Approximate values from a learned model for materials that may not exist

Calculations on a-Ti-Si-Y-Hf-O (cation ratio Ti:Si:Y:Hf = 43:26:19:12) with ML-r²SCAN with HSE06's shift (remark: a learned potential made the glass; this method failed a lab check) yield an estimated Tauc bandgap Eg of 4.4 eV.
Calculations on C₆H₅O₇TaCrHf₂ (P1̄) with ML-r²SCAN+rVV10 yield a me* of 7 mₑ.
With ML-r²SCAN+U, we obtain for the (100) face of ScNi₂ErO₅ (P1̄) (remark: 4f levels left out) a valence band maximum below the vacuum level of 5.5 eV.
Calculations on Ni₂Ga₃ on 3C-SiC(100) with ML-DFT-r2SCAN yield an interfacial energy γ of 1.8 J/m².